Estimates, from a fitted model

# ML-estimated bandgap [electronvolts]
SmAgZrS0.2Se3.8 = 1.2
Ca0.97Cd0.03O = 6.5
Cd0.99Bi0.01O = 2.5
Ba3N0.94O0.04Bi0.94Y0.06 = 0.79
BaCu2SiSe3.96S0.04 = 2.6
BeCa2N2 = 2.2
Mg3Sb0.27Bi1.73 = 0.13
Ta0.1Nb0.9O2 = 0.46
Zr0.98H0.02O2 = 5.4
Sn0.95Cr0.05Se (space group Fm-3m) = 0.49
AgCdScS3 = 2.1
TmNaSe2 = 3.2
SnO1.5S0.5 = 2.7
MgHfTeO6 = 4.2
Hg3Sb2Se2Br8 = 2.6
O5Sc2Sr2 = 5.4
W0.94Mo0.06S2 = 2.1
Ag10Te2.52Se1.48Br3 = 0.9
InAsO4 = 4.0
Sr1.8Ca4.2Nb2O11 = 4.1
Cs3Sb0.2Bi1.8Cl9 = 3.0
Cu0.48Mn2.52O4 = 1.5
Ce7O6Cl9 = 3.2
AgScEuSe3 = 1.4
In1.5Cu0.49Se2.51 = 1.0
Sn2Te2.92Sr0.08O = 0.69
K2H3Te3N3O4 (space group P-1) = 3.0
Pb0.47Ge0.53Se = 0.79
AlDyS3 (space group Pnma) = 3.1
Mn3Te2MoS2O14 = 3.2
Cd0.25Sr1.75CoGe2O7 = 3.1
NbBiCa2O6 = 3.1